Machine-learning estimates, not calculations

Calculations on the Mn–Mn complex (Mn_Sn–Mnᵢ) in α-tin(II) oxide (space group P4/nmm, #129) with estimated HSE06 yield a binding energy E_b for Mn_Sn⁰ + Mnᵢ⁺ ⇌ (Mn_Sn-Mnᵢ)⁺ (energy cost of separating the pair) of 1.04 eV. Calculations on the Be–Ga complex (Beᵢ–Gaᵢ) in GaN (gallium mononitride) with ML-estimated HSE06 yield a binding energy E_b for neutral defects (energy cost of separating the pair) of 0.7 eV. With ML-predicted HSE06, we obtain for the K–Mg complex (K_Al–Mg_Al) in sapphire (aluminum(III) oxide) a binding energy E_b for neutral defects (energy cost of separating the pair) of 1.12 eV. With ML-estimated HSE06, we obtain for a substitutional Sb atom complexed with an interstitial vanadium atom in Si (elemental silicon) a binding energy E_b for neutral defects (energy cost of separating the pair) of 0.34 eV. Calculations on the Sn–H complex (Sn_Cd–Hᵢ) in CdTe (cadmium(II) telluride) with estimated HSE06 yield a binding energy E_b for E_F at the VBM (energy cost of separating the pair) of -0.53 eV. With ML-predicted HSE06, we obtain for Sr on Ga's site next to interstitial O in β-Ga2O3 (space group C2/m) a binding energy E_b for E_F at midgap (energy cost of separating the pair) of 0.48 eV. With estimated HSE06, we obtain for the Cu–Co complex (Cu_In–Coᵢ) in bixbyite diindium trioxide a binding energy E_b for Cu_In²⁻ + Coᵢ²⁺ ⇌ (Cu_In-Coᵢ)⁰ (energy cost of separating the pair) of 2.53 eV. With ML-predicted HSE06, we obtain for the W–vacancy complex (W_Ca–V_Ca) in alpha-calcium difluoride a binding energy E_b for neutral defects (energy cost of separating the pair) of 10.26 eV. With ML-HSE06, we obtain for the As–C complex (As_W–C_Se) in 2H-tungsten(IV) selenide (space group P6₃/mmc, #194) a binding energy E_b for neutral defects (energy cost of separating the pair) of 0.38 eV. Calculations on the Ca–Sn complex (Ca_Si–Sn_Si) in low quartz (silicon(IV) oxide) with estimated HSE06 yield a binding energy E_b for Ca_Si⁻ + Sn_Si⁰ ⇌ (Ca_Si-Sn_Si)⁻ (energy cost of separating the pair) of 0.34 eV. Calculations on Al on Zn's site next to Y on Zn's site in wurtzite ZnO (space group P63mc) with ML-estimated HSE06 yield a binding energy E_b for neutral defects (energy cost of separating the pair) of -0.42 eV. Calculations on the vacancy–O complex (V_Hf–Oᵢ) in monoclinic hafnium(IV) oxide with surrogate HSE06 yield a binding energy E_b for V_Hf⁴⁻ + Oᵢ⁰ ⇌ (V_Hf-Oᵢ)⁴⁻ (energy cost of separating the pair) of 1.27 eV. Calculations on Fe on Ti's site next to interstitial Li in tetragonal SrTiO3 (space group I4/mcm) with estimated HSE06 yield a binding energy E_b for Fe_Ti⁻ + Liᵢ⁺ ⇌ (Fe_Ti-Liᵢ)⁰ (energy cost of separating the pair) of 0.07 eV. Calculations on the Ti–Fe complex (Ti_Al–Feᵢ) in AlN (aluminium nitride) with surrogate HSE06 yield a binding energy E_b for Ti_Al⁺ + Feᵢ²⁺ ⇌ (Ti_Al-Feᵢ)³⁺ (energy cost of separating the pair) of -1.12 eV. Calculations on Ag on La's site next to Sc on La's site in hexagonal La2O3 (space group P-3m1) with estimated HSE06 yield a binding energy E_b for neutral defects (energy cost of separating the pair) of 0.42 eV. With ML-HSE06, we obtain for the Ni–Sr complex (Ni_Si–Sr_Si) in HfSiO₄ (hafnium(IV) silicate) (space group I4₁/amd, #141) a binding energy E_b for Ni_Si⁰ + Sr_Si²⁺ ⇌ (Ni_Si-Sr_Si)²⁺ (energy cost of separating the pair) of 0.96 eV. Calculations on the F–Na complex (F_P–Naᵢ) in InP (indium monophosphide) with surrogate HSE06 yield a binding energy E_b for E_F at midgap (energy cost of separating the pair) of -0.11 eV. With estimated HSE06, we obtain for the As–F complex (As_Te–F_Te) in ZnTe (zinc telluride) a binding energy E_b for E_F at midgap (energy cost of separating the pair) of 0.52 eV. With ML-HSE06, we obtain for Ga on Si's site next to K on Si's site in 4H-SiC (space group P63mc) a binding energy E_b for E_F at midgap (energy cost of separating the pair) of -0.11 eV. Calculations on the Mn–vacancy complex (Mn_Si–V_Ge) in zinc-blende Si₀.₅Ge₀.₅ (ordered alloy structure) with surrogate HSE06 yield a binding energy E_b for neutral defects (energy cost of separating the pair) of 1.5 eV. Calculations on the B–La complex (B_Si–La_Si) in Si₂N₂O (disilicon dinitride oxide) (space group Cmc2₁, #36) with ML-estimated HSE06 yield a binding energy E_b for B_Si⁰ + La_Si⁺ ⇌ (B_Si-La_Si)⁺ (energy cost of separating the pair) of 1.48 eV. With ML-HSE06, we obtain for the Cl–P complex (Cl_O–P_O) in rutile titanium(IV) oxide (space group P4₂/mnm, #136) a binding energy E_b for Cl_O⁺ + P_O⁻ ⇌ (Cl_O-P_O)⁰ (energy cost of separating the pair) of 0.07 eV. Calculations on Ag on La's site next to Mo on La's site in rhombohedral LaAlO3 (space group R-3c) with estimated HSE06 yield a binding energy E_b for Ag_La²⁻ + Mo_La⁻ ⇌ (Ag_La-Mo_La)³⁻ (energy cost of separating the pair) of 0.04 eV. Calculations on the Nb–P complex (Nb_Ge–P_Ge) in quartz-type germanium(IV) oxide with ML-predicted HSE06 yield a binding energy E_b for E_F at midgap (energy cost of separating the pair) of -0.39 eV. With ML-HSE06, we obtain for Al on Ga's site next to Lu on Zn's site in InGaZnO4 (space group P2/m) (an ordered alloy) a binding energy E_b for neutral defects (energy cost of separating the pair) of 0.05 eV. With ML-estimated HSE06, we obtain for Ag on Y's site next to a vacancy of O in cubic Y2O3 (space group Ia-3) a binding energy E_b for E_F at midgap (energy cost of separating the pair) of 2.17 eV. Calculations on Mg on W's site next to Ti on W's site in 2H-WS2 (space group P63/mmc) with ML-predicted HSE06 yield a binding energy E_b for Mg_W⁰ + Ti_W⁰ ⇌ (Mg_W-Ti_W)⁰ (energy cost of separating the pair) of 0.65 eV. With surrogate HSE06, we obtain for the N–Zr complex (N_Se–Zr_Zn) in ZnSe (zinc monoselenide) a binding energy E_b for neutral defects (energy cost of separating the pair) of 2.72 eV. With ML-HSE06, we obtain for the Ga–Sc complex (Ga_O–Sc_Zr) in monoclinic zirconium(IV) oxide (space group P2₁/c, #14) a binding energy E_b for E_F at midgap (energy cost of separating the pair) of 1.29 eV. Calculations on the P–Cl complex (P_O–Clᵢ) in cubic ceric oxide with ML-estimated HSE06 yield a binding energy E_b for neutral defects (energy cost of separating the pair) of 1.51 eV.